Surrogate-model predictions

- 4H-SiC, Ag_C substitutional defect with La occupying one C site as its nearest neighbour: ML-HSE06 reaction energy gain for Ag_C(+1) + La_C(+1) → Ag_C–La_C(+2) 2.07 eV